According to ML-r2SCAN meta-GGA, Y in Au at 800 K has a grain boundary segregation free energy of -0.39 eV.

At the ML-r2SCAN meta-GGA level, thallium in rhodium at 900 K shows a grain boundary segregation free energy of -0.78 eV.